# ML estimates

## C16H10O2S (P1, triclinic)
ML-r2SCAN+rVV10 results
bulk modulus: 12 GPa

## Ca5Sn4Ge5 (P-1)
ML-r2SCAN results
bulk modulus: 46 GPa

## NaSnGeSiP3 (C2/m, monoclinic)
ML-r2SCAN+rVV10 results
bulk modulus: 30 GPa

## YNi4Cu8 (I4/mmm, tetragonal)
ML-r2SCAN results
bulk modulus: 157 GPa

## SmY3Ga4Pd4 (P4/mmm)
ML-r2SCAN results
bulk modulus: 95 GPa

## MgAuCoBi (Pmm2)
ML-r2SCAN results
bulk modulus: 74 GPa

## TbCr6Ge6 (P6/mmm, hexagonal)
ML-r2SCAN results
bulk modulus: 109 GPa

## Pr2PtTe2 (P-3m1, trigonal)
ML-r2SCAN+rVV10 results
bulk modulus: 46 GPa

## Hf4AlC2N (P6_3/mmc, hexagonal)
ML-r2SCAN results
bulk modulus: 189 GPa

## Ba2SnTe3 (C2/c, monoclinic)
ML-r2SCAN+rVV10 results
bulk modulus: 31 GPa

## BaLaZnRuO6 (P1, triclinic)
ML-r2SCAN results
bulk modulus: 151 GPa

## Ni(NH3)2C2O4 (C2/c, monoclinic)
ML-r2SCAN+U results
bulk modulus: 25 GPa

## Sc3Mg3CuGaZn (P-6, hexagonal)
ML-r2SCAN results
bulk modulus: 69 GPa

## YCu4Ti (Cmmm)
ML-r2SCAN results
bulk modulus: 121 GPa

## NdCo2Ga3 (P6/mmm, hexagonal)
ML-r2SCAN results
bulk modulus: 104 GPa

## Zr4C3Cl2 (P-3m1)
ML-r2SCAN results
bulk modulus: 60 GPa

## Ni12BeB3 (P4/mmm)
ML-r2SCAN results
bulk modulus: 237 GPa

## HfZr2S (P4_2/n, tetragonal)
ML-LDA results
bulk modulus: 139 GPa

## Zr4BN (I4_1md, tetragonal)
ML-r2SCAN results
bulk modulus: 146 GPa

## LaAgAs2 (Fmm2)
ML-PBEsol results
bulk modulus: 79 GPa

## Sc3VGeRh3 (P4/m, tetragonal)
ML-r2SCAN results
bulk modulus: 142 GPa

## Mn2Fe25Co3P9Rh6 (Amm2, orthorhombic)
ML-r2SCAN results
bulk modulus: 180 GPa

## Al10Zn2Ir3W10 (I4/mmm)
ML-r2SCAN results
bulk modulus: 216 GPa

## ErTiSi (P4/nmm)
ML-r2SCAN+rVV10 results
bulk modulus: 99 GPa